# Surrogate-model predictions for real and hypothetical materials (not simulated directly)

With ML-HSE06+SOC, we obtain for GaSb/MgSe0.25Te0.75 on GaAs(110) (remark: this method failed a lab check) an electron barrier from the first layer into the second of 0.13 eV.
With ML-r²SCAN, we obtain for orthorhombic V₂Pt₃S₈ [Pbam] an electronic permittivity of 13.8.